Rough figures, taken from calculations and perturbed at random.

The approximate HSE06 segregation energy (from the interior of Al0.25Ga0.75As) for Sb replacing As at the interface between Al$_{0.25}$Ga$_{0.75}$As and the GaAs(001) substrate (1.56 × 10¹⁴ atoms per square centimeter) is about 0.0 eV.
Within approximate HSE06, the segregation energy (from the interior of InP) for a substitutional Fe impurity (Al or In site) at the In$_{0.5}$Al$_{0.5}$As/InP(001) interface (1.43 × 10¹⁴ atoms per square centimeter) comes to about 0.0 eV.
The segregation energy (from the interior of Si) for In_Ge or In_Si at the Ge/Si(110) interface (1.59 × 10¹⁴ atoms per square centimeter), according to approximate HSE06, is about -0.4 eV.
The entry for F_i at the AlAs/GaAs(001) heterointerface (0.78 × 10¹⁴ atoms per square centimeter) records the approximate r2SCAN segregation energy (from the interior of GaAs) as -0.80 eV.
Property: segregation energy (from the interior of Ge); system: substitutional Tl on the Ge site at the GaAs/Ge(110) interface (1.46 × 10¹⁴ atoms per square centimeter); approximate r2SCAN value: about -0.15 eV.
Our approximate r2SCAN estimate of the segregation energy (from the interior of GaAs) for a substitutional Mg impurity (Ga or In site) at the In$_{0.25}$Ga$_{0.75}$As/GaAs(001) interface (1.56 × 10¹⁴ atoms per square centimeter) is -0.28 eV.
According to approximate HSE06, the segregation energy (from the interior of Ge) for Se in place of Ge or Si at the interface of Ge on Si(111) (1.95×10¹⁴ per cm²) equals about -0.1 eV.
Approximate HSE06 predicts the segregation energy (from the interior of GaN) for Se in place of N at the interface of Al0.25Ga0.75N on GaN(0001) (2.85×10¹⁴ per cm²) to be 0.02 eV.
Within approximate r2SCAN, the segregation energy (from the interior of In0.5Ga0.5P) for Sn substituting for Al, Ga or In at the In$_{0.5}$Al$_{0.5}$P/In$_{0.5}$Ga$_{0.5}$P(001) interface (0.78 × 10¹⁴ atoms per square centimeter) comes to 0.03 eV.
The segregation energy (from the interior of GaAs) for C replacing As at the interface between AlAs and the GaAs(001) substrate (0.78 × 10¹⁴ atoms per square centimeter), according to approximate r2SCAN, is -0.49 eV.
Checked the approximate HSE06 segregation energy (from the interior of GaAs) for a substitutional Mn impurity (Al or Ga site) at the Al$_{0.25}$Ga$_{0.75}$As/GaAs(001) interface (1.56 × 10¹⁴ atoms per square centimeter) and got 0.01 eV.
Q: What is the approximate HSE06 segregation energy (from the interior of In0.5Ga0.5As) for Mn in place of Ga or In at the interface of In0.5Ga0.5As on InP(001) (1.43×10¹⁴ per cm²)? A: about 0.02 eV.
The entry for Sb replacing As at the interface between Al$_{0.5}$Ga$_{0.5}$As and the GaAs(001) substrate (1.56 × 10¹⁴ atoms per square centimeter) records the approximate HSE06 segregation energy (from the interior of Al0.5Ga0.5As) as about -0.15 eV.
